Calculated results with some random noise added

approximate HSE06 run on m-HfO2, C substituting for O beside a C atom occupying an O site (remark: C_O–C_O(+8) may not be converged; C_O–C_O(+6) may not be converged; the host may rearrange around C_O–C_O(+8); a level of C_O–C_O may be missing) finished: transition level above valence band (+8/+6) = 0.49 eV